* ordered Zr0.5Ti1.5Bi(11-1) slab (C2/m, no. 12): ML-r²SCAN work function 3.8 eV
* CaAgTeF (P4/nmm, no. 129): ML-GW (G0W0@r2SCAN) estimated VBM–CBM gap 2.6 eV
* Sr4TiP2H4O11 (Cmcm, no. 63): ML-r2SCAN+rVV10 estimated VBM–CBM gap 2.0 eV
* Al (P6_3/mmc, no. 194), isolated Ga solute atom: ML-r²SCAN dissolution energy from the elemental solute 0.4 eV